Estimates, from a fitted model

ML-estimated bandgap [eV]
ScCsO₂ = 4.9
Ba₂Sb₂S₅ = 2.1
LaCsO₂ = 4.5
Ba2GdTaO6 = 4.6
In17.55Bi8.45S38 = 1.5
Al₅Sb₃Te₃ = 1.6
Cd₂BaRbAsSe₆ = 2.1
Si₀.₇₅Ge₀.₂₅C = 2.9
WBi₂Br₂O₁₁ = 3.4
Be₂ZnP₂ = 1.6
ScCoS3 = 0.78
Rb2AgPbBr3F2 = 2.9
CsK2TmCl6 = 6.8
CsBr₀.₉₈Sn₀.₀₂ = 6.6
Sn1.03Te0.8Se0.2 = 0.22
K0.92Cu1.08HgBr4 = 2.4
Na2SnF6 [Fm-3m] = 6.8
LuHoS₃ = 2.5
RbSrF3 = 10.3
La0.99Y0.01FeO3 = 2.1
Cd₀.₁Hg₀.₉S = 1.3
orthorhombic Ba₀.₁₁Li₀.₈₉GaO₂ [Pna2₁] = 5.2
trigonal Li₂BaCuP₂O₈ [P3̄m1] = 3.2
Nb₂Eu₃Cs₆As₂Se₁₆ = 1.2
K3Cr2P3O12 = 2.9
Y3MgAlS7 = 3.1
HfTe₄.₂₅Se₀.₇₅ = 0.13
cubic TbSbPd [F4̄3m] = 0.22
AlZnPO = 2.5
AgBaSbSe₃ = 1.6
GaP₀.₉₆As₀.₀₄ = 2.2
Be₀.₅₈Zn₀.₄₂O = 5.8